ML estimates for real and hypothetical materials (not simulated directly):

ML-HSE06 gives S vacancy in Ba2NpS4 (space group Pbam) (remark: further charges may be stable) an acceptor ionization energy (0/1-) of 2.4 eV. ML-HSE06 gives a Li-on-Sr substitution in KSr$_{2}$CNO (space group I4/mcm, tetragonal) (remark: further charges may be stable) an acceptor ionization energy (0/1-) of 0.4 eV. ML-r²SCAN+rVV10 with HSE06 band edges gives a N-on-O substitution in Mg$_{2}$P$_{2}$O$_{7}$ (space group C2/m, monoclinic) (remark: further charges may be stable) an acceptor ionization energy (0/1-) of 2.4 eV. ML-r²SCAN with HSE06 band edges predicts that a Co-on-Ge substitution in chalcopyrite BeGeAs$_{2}$ (remark: further charges may be stable) has an acceptor ionization energy (0/1-) of 0.4 eV.